Values estimated by a neural network for known or invented materials:

[ML-DD-RSH-CAM] Li3AlF6 (space group Pna21), F vacancy (remark: further charges may be stable): transition level above valence band (0/-1) = 9.34 eV
[ML-HSE] La2ZrS5 (space group Pnma), Zr on La's site (remark: further charges may be stable): transition level above valence band (0/-1) = 2.05 eV
[ML-r2SCAN+rVV10 with HSE06 band edges] baria (space group P4/nmm), native Ba interstitial (remark: further charges may be stable): transition level above valence band (0/-1) = 3.46 eV
[ML-r2SCAN with HSE06 band edges] AlInN2 (space group Pmc2_1), Mg at the Al position (remark: further charges may be stable): transition level above valence band (0/-1) = 0.42 eV
[ML-DD-RSH-CAM] Al4O8Si (space group C2/m), Be at the Al position (remark: further charges may be stable): transition level above valence band (0/-1) = 2.71 eV
[ML-DD-RSH-CAM] AsCa4OSb (space group I4mm), Li at the Ca position (remark: further charges may be stable): transition level above valence band (0/-1) = 0.02 eV
[ML-HSE] BNa3P2 (space group P2_1/c), Ge at the B position (remark: further charges may be stable): transition level above valence band (0/-1) = 1.38 eV
[ML-r2SCAN with HSE06 band edges] CdMgO2 (space group Cm), N at the O position (remark: further charges may be stable): transition level above valence band (0/-1) = 2.14 eV
[ML-r2SCAN+rVV10 with HSE06 band edges] As2Ca3Mg2S2 (space group R3m), As on the Ca site (remark: further charges may be stable): transition level above valence band (0/-1) = 1.07 eV
[ML-r2SCAN with HSE06 band edges] MgSO4·H2O (space group C2/c), N on O's site (remark: further charges may be stable): transition level above valence band (0/-1) = 2.69 eV
[ML-HSE] C5H12CuN2O4 (space group P2_1), native O interstitial (remark: further charges may be stable): transition level above valence band (0/-1) = 2.47 eV
[ML-r2SCAN with HSE06 band edges] Cu3VTe2S2 (space group Cmm2), V on Te's site (remark: further charges may be stable): transition level above valence band (0/-1) = 0.89 eV